Estimates from a network trained on simulations.

GaAs/MgS0.5Se0.5 on InP(001) | ML-HSE06 with spin–orbit coupling (remark: this method failed a lab check) | valence band offset (GaAs relative to MgS0.5Se0.5) 2.12 eV
In0.75Ga0.25As–GaAs0.625Sb0.375 heterointerface on a (001) InP substrate | ML-HSE06 with spin–orbit coupling (remark: this method failed a lab check) | valence band offset (In0.75Ga0.25As relative to GaAs0.625Sb0.375) -0.28 eV
In0.1875Al0.8125Sb/InAs0.6875P0.3125 on In0.1875Al0.8125Sb(001) | ML-HSE06 with spin–orbit coupling (remark: this method failed a lab check) | valence band offset (In0.1875Al0.8125Sb relative to InAs0.6875P0.3125) 0.17 eV
AlAs0.0625Sb0.9375/In0.3125Ga0.6875Sb on InAs0.375Sb0.625(110) | ML-HSE06 with spin–orbit coupling (remark: this method failed a lab check) | valence band offset (AlAs0.0625Sb0.9375 relative to In0.3125Ga0.6875Sb) -0.42 eV
GaP0.625Sb0.375–ZnSe0.8125Te0.1875 heterointerface on a (001) Zn0.0625Cd0.9375S substrate | ML-HSE06 with spin–orbit coupling (remark: this method failed a lab check) | valence band offset (GaP0.625Sb0.375 relative to ZnSe0.8125Te0.1875) 0.85 eV
Al0.75Ga0.25As0.1875Sb0.8125–In0.625Al0.375As0.5Sb0.5 heterointerface on a (001) InAs substrate | ML-HSE06 with spin–orbit coupling (remark: this method failed a lab check) | valence band offset (Al0.75Ga0.25As0.1875Sb0.8125 relative to In0.625Al0.375As0.5Sb0.5) -0.01 eV
Si0.53125Ge0.34375Sn0.125–Si0.34375Ge0.65625 heterointerface on a (110) Si substrate | ML-HSE06 with spin–orbit coupling (remark: this method failed a lab check) | valence band offset (Si0.53125Ge0.34375Sn0.125 relative to Si0.34375Ge0.65625) 0.11 eV
In0.8125Ga0.1875As/Al0.1875Ga0.8125P on InP(110) | ML-HSE06 with spin–orbit coupling (remark: this method failed a lab check) | valence band offset (In0.8125Ga0.1875As relative to Al0.1875Ga0.8125P) 0.34 eV
Ge–In0.6875Al0.125Ga0.1875As heterointerface on a (001) In0.215Ga0.785As substrate | ML-HSE06 with spin–orbit coupling (remark: this method failed a lab check) | valence band offset (Ge relative to In0.6875Al0.125Ga0.1875As) 0.48 eV
In0.375Ga0.625As–GaAs0.5625P0.375Sb0.0625 heterointerface on a (001) InP substrate | ML-HSE06 with spin–orbit coupling (remark: this method failed a lab check) | valence band offset (In0.375Ga0.625As relative to GaAs0.5625P0.375Sb0.0625) -0.12 eV
In0.1875Ga0.8125As0.5625P0.4375/GaP0.8125Sb0.1875 on GaP(001) | ML-HSE06 with spin–orbit coupling (remark: this method failed a lab check) | valence band offset (In0.1875Ga0.8125As0.5625P0.4375 relative to GaP0.8125Sb0.1875) -0.10 eV
In0.875Al0.125As–In0.5625Al0.4375As heterointerface on a (001) InP substrate | ML-HSE06 with spin–orbit coupling (remark: this method failed a lab check) | valence band offset (In0.875Al0.125As relative to In0.5625Al0.4375As) 0.26 eV